Compound, Symmetry, System, Functional, Energy of formation [eV]
W2Ga2Al7, C2/m, "neutral Al vacancy, Al-rich", ML-DFT (r2SCAN), 1.1
Sn₂Sc₂O₇, P2₁/c, "Va_O⁰, O-rich limit", ML-DFT (r2SCAN), 3.0
Ta₂Te₅, I4/mmm, "Va_Ta⁰, Ta-rich limit", ML-DFT (r2SCAN), 2.3
Ti₅ZrN₅, Cm, "Va_N⁰, N-rich limit", ML-DFT (r2SCAN), 3.4